Within ML-r²SCAN, Ti3Pt2Ga2 [Cmmm] is found to have a ħω_p of 3.38 eV. Within ML-r²SCAN, La2PtCu3 [Imm2, no. 44] is found to have a ħω_p of 4.03 eV. Within ML-r²SCAN, FeBe2 [P63/mmc] is found to have a ħω_p of 4.09 eV. Within ML-r²SCAN, Si4Ag5 [Immm, no. 71] is found to have a ħω_p of 4.78 eV. LiZnAg3Ir5 [F-43m, no. 216] was studied in ML-r²SCAN, where its ħω_p equals 5.17 eV. Within ML-r²SCAN, Ca4Ag5Cu2 [P2/m, no. 10] is found to have a ħω_p of 4.63 eV. Na2Yb2Th5 [P-3m1, no. 164] was studied in ML-r²SCAN, where its ħω_p equals 2.10 eV. HfFe6Co5 [Cmmm] was studied in ML-r²SCAN, where its ħω_p equals 4.46 eV. Pd3Zn2In [P4/mmm] was studied in ML-r²SCAN, where its ħω_p equals 7.09 eV. Within ML-r²SCAN, Ba8Sr2Ga [C2/m, no. 12] is found to have a ħω_p of 1.15 eV. La14CaSc [P4/mmm, no. 123] was studied in ML-r²SCAN, where its ħω_p equals 2.48 eV. Ba4Zr7Ti7Pd17 [P1, no. 1] was studied in ML-r²SCAN, from the Fermi surface, where its average plasma frequency ω_p equals 1.88 eV. Within ML-r²SCAN, Ge4Al [Imm2, no. 44] is found to have a ħω_p of 3.77 eV. Within ML-r²SCAN, Ti10MnCoSn6Rh6 [Pmm2, no. 25] is found to have a ħω_p of 1.71 eV. Within ML-r²SCAN, YFe6Sn6 [P6/mmm] is found to have a ħω_p of 2.14 eV. Within ML-r²SCAN, Hg2SiP2S [I-4m2, no. 119] is found to have a ħω_p of 1.53 eV. RhOsSb [Cc, no. 9] was studied in ML-r²SCAN, where its ħω_p equals 2.71 eV. Within ML-r²SCAN+rVV10, HfZrCS [P-3m1, no. 164] is found to have a ħω_p of 3.02 eV. Within ML-r²SCAN, Ti5Ru6Zn [Immm, no. 71] is found to have a ħω_p of 4.12 eV. Within ML-r²SCAN, AgZnAl [P4/mnc, no. 128] is found to have a ħω_p of 7.01 eV. Within ML-r²SCAN, Y3Ir3Al [Cmcm, no. 63] is found to have a ħω_p of 2.99 eV. Co3Mn3S8 [R-3m, no. 166] was studied in ML-r²SCAN, where its ħω_p equals 1.76 eV. CaLaPdSi3 [Fmmm, no. 69] was studied in ML-r²SCAN, where its ħω_p equals 2.00 eV. Zr4C2SbSe [P-4m2, no. 115] was studied in ML-r²SCAN, where its ħω_p equals 3.74 eV. CuNiTe [C2/m, no. 12] was studied in ML-r²SCAN+rVV10, where its ħω_p equals 4.06 eV. Ba4Mg4Zn5InPt6 [I4/mmm, no. 139] was studied in ML-r²SCAN, where its ħω_p equals 3.46 eV. Within ML-r²SCAN+rVV10, Sc4As2S3 [Immm, no. 71] is found to have a ħω_p of 1.77 eV. Within ML-r²SCAN+rVV10, La3AuS2 [Immm, no. 71] is found to have a ħω_p of 2.94 eV. ZrNi5Zn7 [Imm2, no. 44] was studied in ML-r²SCAN, where its ħω_p equals 3.60 eV. Sc4CoRh2 [R-3m, no. 166] was studied in ML-r²SCAN, where its ħω_p equals 2.99 eV. Within ML-r²SCAN, ScRuPdIn [F-43m, no. 216] is found to have a ħω_p of 3.11 eV. Within ML-r²SCAN, SrCa12Zn6 [Im-3, no. 204] is found to have a ħω_p of 2.33 eV.